A machine-learned model estimated all of the following values to approximate the stated functional; they are not calculations or measurements. Some random noise has been added.

Checked the surrogate r2SCAN+rVV10 interfacial work of separation for cobalt(0001) on tetragonal zirconia-structured hafnium oxide (001) with an amount of S equivalent to 0.17 ML trapped beneath the film (remark: this method failed a lab check: a work of adhesion's change between two substrates) and got about 0.6 J/m².
For reference, the surrogate HSE06 association energy (neutral pair from neutral constituents, isolated defects minus complex) for Na on Si's site next to interstitial Sc in diamond cubic Si (Fd-3m) is about 2.8 eV.
For an interface between ScZn and silicon(001) containing an extra Ag atom between lattice sites (remark: an idealized interface), the segregation energy (energy change on moving the dopant from inside the semiconductor to its most stable interface site) expected from surrogate r2SCAN is -2.6 eV.
Estimated segregation energy (negative when the best interface site is more stable than a site inside the semiconductor) for an interstitial Cr atom at the TiNi2Ga/silicon(111) interface (remark: an idealized interface) (surrogate r2SCAN): -1.1 eV.
The surrogate r2SCAN+rVV10 prediction for the relaxed work of adhesion of the tin(100)/ruthenium monosilicide (110) junction incorporating 13.9 Ti atoms per square nanometre (remark: this method has passed no lab check, and failed one on pairs that react) is 3.0 J/m².
For a Sc interstitial defect adjacent to a substitutional vanadium impurity at the Ca site in cubic calcium difluoride, we find the surrogate HSE06 binding energy (neutral defects, positive = bound) to be about 1.10 eV.
Within the surrogate r2SCAN approximation, the relaxed film-substrate work of separation for a film of lanthanum(111) on Ti-terminated titanium diboride (0001) with Cl at an areal density of 9.5 nm^-2 at the interface (remark: not checked against measurements) takes the value 0.7 J/m².
At the surrogate HSE06 level, the binding energy (positive if they attract) (between neutral defects) for the O_i–W_i complex in θ-alumina is 5.2 eV.
At the surrogate r2SCAN level, the separation energy per unit area (after relaxation, impurity kept on the side that minimizes the energy) for the CuZn(110)-on-zirconium nitride (001) interface carrying Cl at a coverage of 0.19 ML (remark: not checked against measurements) is 0.3 J/m².
